{"formula": "CaSiB2O6", "sg": "No. 148", "xc": "ML-r²SCAN", "remark": "without LO-TO splitting", "highest zone-center phonon [cm⁻¹]": 1276}
{"formula": "TeO2", "sg": "No. 92", "case": "B_Te", "xc": "ML-r2SCAN with HSE06 band edges", "remark": "further charges may be stable", "transition level above valence band (0/-1) [eV]": 1.02}
{"formula": "ZnAg2SiS4", "sg": "No. 82", "case": "neutral V_S, S-rich chemical potentials", "xc": "ML-r²SCAN", "formation energy [eV]": 2.61}
{"formula": "Pt5BiZn8La14Ba2", "sg": "No. 71", "xc": "ML-r²SCAN", "plasma frequency [eV]": 1.97}
{"formula": "(11-23) K2Mg2S3O12 surface", "sg": "No. 194", "xc": "ML-r²SCAN", "ionization energy [eV]": 6.30}
{"formula": "Ca2CuRhLa", "sg": "No. 129", "xc": "ML-r²SCAN", "bulk modulus [GPa]": 40.6}
{"formula": "Ge48Sb10Se42 glass", "xc": "an ML model of a learned potential", "density [g/cm³]": 4.83}
{"formula": "CdMgPrKS4", "sg": "No. 156", "case": "interstitial S (S_i) diffusion, path: the easiest", "xc": "ML-r2SCAN on a learned potential's paths", "migration barrier [eV]": 0.68}
{"formula": "CrGaBa3N3", "sg": "No. 176", "xc": "ML-r²SCAN", "formation energy [eV per atom]": -0.81}
{"formula": "Sn(100) on BaO-ended BaSnO3(001) (cubic perovskite structure)", "xc": "ML-r2SCAN+rVV10", "remark": "this method failed a lab check", "work of separation [J/m²]": 0.60}
{"formula": "trigonal CdAs2O6(10-10)/tetragonal K2HgO2(001) interface", "xc": "ML-r2SCAN+rVV10 with HSE06 band edges", "valence offset (film less substrate) [eV]": -3.76}
{"formula": "ScPt3O6", "sg": "No. 65", "xc": "ML-r²SCAN", "shear modulus [GPa]": 71}
{"formula": "Mo6RbNI12", "sg": "No. 148", "xc": "ML-HSE", "predicted band gap [eV]": 1.76}
{"formula": "orthorhombic Mo2C(101)/trigonal MgBe2N2(0001) contact", "xc": "ML-r2SCAN+rVV10 with HSE06 band edges", "remark": "this method failed a lab check", "electron barrier [eV]": 3.25}
{"formula": "BiAu2BaSb", "sg": "No. 11", "xc": "ML-r2SCAN+rVV10", "shear modulus [GPa]": 21.8}
{"formula": "PaCaO2N", "sg": "No. 140", "case": "V_O", "xc": "ML-r2SCAN with HSE06 band edges", "remark": "further charges may be stable", "transition level above valence band (+1/0) [eV]": 2.49}
{"formula": "amorphous SiO2/HfO2 with a mixed-oxide dipole layer (75% Ge, 25% C)", "xc": "ML-r²SCAN", "remark": "a learned potential made the glass; this method failed a lab check; the HfO2 is largely crystalline", "threshold shift [V]": -0.186}
{"formula": "55.2SiO2–34.3SrO–10.5B2O3 glass (mol%)", "xc": "ML-r2SCAN+rVV10", "remark": "a learned potential made the glass", "Young's modulus [GPa]": 55}
{"formula": "Al13Mg16", "sg": "No. 160", "xc": "ML-r²SCAN", "plasma frequency [eV]": 4.04}
{"formula": "SrCuCrSe3", "sg": "Cmcm", "case": "(130) surface", "xc": "ML-RPBE", "adsorption energy of OH by RPBE [eV]": 0.37}
{"formula": "film of TaMoN on ZnSe(001)", "xc": "ML-r²SCAN", "interface energy [J/m²]": 0.06}
{"formula": "ZnAg4La", "sg": "No. 142", "xc": "ML-r²SCAN", "phonon-limited resistivity at 300 K [μΩ cm]": 31.2}
{"formula": "(10-17) Dy(HCO2)3 surface", "sg": "No. 160", "case": "from the bulk band edges", "xc": "ML-r²SCAN", "remark": "4f levels left out", "ionization energy [eV]": 6.86}
{"formula": "BiAsO4", "sg": "No. 52", "case": "H_i", "xc": "an ML model of the study of a defect (r2SCAN, against HSE06's band edges)", "remark": "further charges may be stable", "defect's formation energy in mid-gap, under the growth that favours it [eV]": 0.29}